Estimates for ideal, clean interfaces

Pm-3n V3Si(100) on Pnma SrY2O4(001) by surrogate r2SCAN+rVV10 (remark: this method failed a lab check: work of separation) => separation work 1.84 J/m²
LiCl(100) covered by Mo3Si(100) by surrogate r2SCAN+rVV10 (remark: this method failed a lab check: work of separation) => separation work 0.56 J/m²
Pm-3m Cu3Au(111) on Fm-3m PtIn2(111) by surrogate r2SCAN+rVV10 => separation work 1.95 J/m²
P63/mcm Zr5Si3(10-10) on P4/mmm FePd(001) by surrogate r2SCAN+rVV10 => separation work 4.1 J/m²
Im-3m Mo(110) on P63/mmc PtSb(10-11) by surrogate r2SCAN+rVV10 => separation work 3.39 J/m²
Ir3Ge7(100) covered by MnGa(001) by surrogate r2SCAN+rVV10 => separation work 2.98 J/m²
Pm-3m CoGa(110) on Pmn21 Cu2CdSiS4(010) by surrogate r2SCAN+rVV10 (remark: this method failed a lab check: work of separation) => separation work 1.04 J/m²
HoMg(110) covered by TaN(10-11) [P-62m] by surrogate r2SCAN+rVV10 => separation work 3.07 J/m²
cubic La(111) covered by Ru(10-10) by surrogate r2SCAN+rVV10 => separation work 4.07 J/m²
MoSe2(0001) covered by Co2MnSi(111) by surrogate r2SCAN+rVV10 (remark: this method failed a lab check: work of separation) => separation work 1.27 J/m²
CaTe(100) covered by TiC(100) by surrogate r2SCAN+rVV10 (remark: this method failed a lab check: work of separation) => separation work 0.5 J/m²
wurtzite CuI(10-10) covered by CrB(010) by surrogate r2SCAN+rVV10 (remark: this method failed a lab check: work of separation) => separation work 2.21 J/m²